Estimated by a model fitted to DFT

formula & space group & system & method & result \\
\hline
CuAu-I ordered GaInAs$_{2}$ & P$\bar{4}$m2 & complex of an Al substitutional on In and interstitial C, alloy with ordered site occupancy & estimated DFT-HSE06 & E$_{bind}$ for n-type limit, E$_{F}$ = E$_{c}$ (energy cost of separating the pair) 0.46 eV \\
wurtzite gallium nitride & P6$_{3}$mc & complex of a Ge substitutional on Ga and a Zn substitutional on Ga & ML-estimated DFT-HSE06 & E$_{bind}$ for neutral pair from neutral constituents (energy cost of separating the pair) 3.38 eV \\